Estimated by a model fitted to DFT

[surrogate r2SCAN+rVV10] P4/mmm TiAl (101)/P-3m1 ZrS2 (0001) interface (remark: this method failed a lab check: work of separation): work of separation = 1.4 J/m²